A fitted model's guesses for known or invented materials (not simulated directly):

With ML-r2SCAN+U and HSE06, we obtain for tetragonal gallium indium oxide (Ga2In2O7) (space group I41/amd) a highest LO frequency of the IR-active modes of 797 cm-1.
Calculations on Cs2S (space group R-3m) with ML-r2SCAN+rVV10 and r2SCAN yield a highest LO frequency of the IR-active modes of 208 cm-1.
With ML-r2SCAN+U and HSE06, we obtain for orthorhombic nickel lanthanum iron oxide (NiLaFeO4) (space group Imma) a highest LO frequency of the IR-active modes of 712 cm-1.
Calculations on cubic GeSb4S8 (space group F-43m) with ML-r²SCAN yield a highest LO frequency of the IR-active modes of 356 cm-1.